## HgWO2(TeO3)2 [C2/m]
ML-r2SCAN+rVV10 results
effective mass of a hole (m*h): 2.4 m₀

## tetragonal thulium sulfide Tm10S19 [No. 86]
ML-r²SCAN results
effective mass of a hole (m*h): 1.3 m₀

## monoclinic aluminum vanadium iridium antimonide AlV2Ir3Sb3 [No. 9]
ML-r²SCAN results
effective mass of a hole (m*h): 2.1 m₀

## triclinic S16H8Cl2F4N2 [No. 2]
ML-r2SCAN+rVV10 results
effective mass of a hole (m*h): 5 m₀